Estimates for ideal, clean interfaces

ML-r²SCAN+rVV10 predicts that a V2GaC(0001)/ScNi2(111) stack has an interfacial work of separation of 5.52 J/m2. ML-r²SCAN+rVV10 predicts that R-3m Pt2Te3(0001) on R-3m PtCoO2(01-12) has an interfacial work of separation of 0.81 J/m2. ML-r²SCAN+rVV10 predicts that Pnma FeB(001) on P63/mmc Pt2Si3(0001) has an interfacial work of separation of 2.95 J/m2. ML-r²SCAN+rVV10 gives a Zn(0001)/TcP3(100) stack (remark: this method failed a lab check: work of separation) an interfacial work of separation of 1.23 J/m2. ML-r²SCAN+rVV10 predicts that a TaMoN(001)/Pd4Se(110) stack has an interfacial work of separation of 2.37 J/m2. ML-r²SCAN+rVV10 predicts that a Hf3Ge(110)/Ru2Si(001) stack has an interfacial work of separation of 5.23 J/m2. ML-r²SCAN+rVV10 gives an In(001)/CoF2(110) stack (remark: this method failed a lab check: work of separation) an interfacial work of separation of 0.61 J/m2. ML-r²SCAN+rVV10 gives a TiSi(001)/AgYTe2(100) stack (remark: this method failed a lab check: work of separation) an interfacial work of separation of 0.9 J/m2. ML-r²SCAN+rVV10 gives a BiO2(100)/t-HfO2(100) stack an interfacial work of separation of 1.16 J/m2. ML-r²SCAN+rVV10 gives a Mo(100)/Ru2B3(10-10) stack an interfacial work of separation of 5.2 J/m2. ML-r²SCAN+rVV10 gives Ag(001) bonded to scheelite-type BaWO4(101) (remark: this method failed a lab check: a work of adhesion's change between two substrates) an interfacial work of separation of 0.49 J/m2. ML-r²SCAN+rVV10 gives a body-centered cubic W(110)/Li3N(10-10) stack (remark: this method failed a lab check: work of separation) an interfacial work of separation of 1.95 J/m2. ML-r²SCAN+rVV10 predicts that I-42d MgGeAs2(001) on F-43m InAs(100) has an interfacial work of separation of 2.8 J/m2. ML-r²SCAN+rVV10 predicts that a ZrN(100)/Sr3SnO(100) stack has an interfacial work of separation of 1.25 J/m2. ML-r²SCAN+rVV10 gives a LaSn3(110)/tetragonal BaTiO3(110) stack (remark: this method failed a lab check: work of separation) an interfacial work of separation of 1.26 J/m2. ML-r²SCAN+rVV10 gives Os(0001) bonded to TiO2-ended cubic perovskite-type SrTiO3(001) (remark: this method failed a lab check: a work of adhesion's change between two substrates) an interfacial work of separation of 1.71 J/m2. ML-r²SCAN+rVV10 predicts that a ScSi(010)/BiAlO3(11-20) stack (remark: this method failed a lab check: work of separation) has an interfacial work of separation of 2.76 J/m2. ML-r²SCAN+rVV10 predicts that a BeTe(110)/NaI(110) stack has an interfacial work of separation of 0.2 J/m2. ML-r²SCAN+rVV10 predicts that Fm-3m Ag(111) on P-3m1 Pr2O3(0001) (remark: this method failed a lab check: work of separation) has an interfacial work of separation of 0.87 J/m2. ML-r²SCAN+rVV10 gives Pm-3m Po(100) on P-3m1 BaMg2Sb2(10-11) (remark: this method failed a lab check: work of separation) an interfacial work of separation of 0.58 J/m2. ML-r²SCAN+rVV10 predicts that a MoP2(010)/PtS(110) stack (remark: this method failed a lab check: work of separation) has an interfacial work of separation of 1.82 J/m2. ML-r²SCAN+rVV10 gives a TaAs(101)/Ti5Si4(100) stack an interfacial work of separation of 3.47 J/m2. ML-r²SCAN+rVV10 gives a Ru(10-10)/NbSe2(0001) stack an interfacial work of separation of 2.17 J/m2. ML-r²SCAN+rVV10 gives a SrAg5(0001)/Rb2Se(111) stack (remark: this method failed a lab check: work of separation) an interfacial work of separation of 0.5 J/m2. ML-r²SCAN+rVV10 predicts that an YCu5(10-10)/MgSiN2(100) stack (remark: this method failed a lab check: work of separation) has an interfacial work of separation of 2.66 J/m2. ML-r²SCAN+rVV10 predicts that a NbTe4(111)/MgB9N(0001) stack (remark: this method failed a lab check: work of separation) has an interfacial work of separation of 1.52 J/m2. ML-r²SCAN+rVV10 gives a NdPt2(110)/BaMoO3(110) stack an interfacial work of separation of 2.17 J/m2. ML-r²SCAN+rVV10 predicts that a TaB(001)/Ti2AlN(0001) stack has an interfacial work of separation of 4.75 J/m2. ML-r²SCAN+rVV10 predicts that P4/mmm PdHg(101) on R-3c Fe2O3(0001) (remark: this method failed a lab check: work of separation) has an interfacial work of separation of 1.39 J/m2. ML-r²SCAN+rVV10 predicts that an YAg(110)/YRh2(100) stack has an interfacial work of separation of 3.2 J/m2. ML-r²SCAN+rVV10 predicts that a cubic SrZrO3(100)/YSF(10-10) stack has an interfacial work of separation of 0.73 J/m2. ML-r²SCAN+rVV10 predicts that a tetragonal GeO2(100)/CsGeI3(11-20) stack has an interfacial work of separation of 0.3 J/m2.